Surrogate-model predictions

zinc-blende gallium(III) antimonide, Mnᵢ migration, doubly positive by ML-predicted hybrid DFT (HSE06) → migration barrier 0.64 eV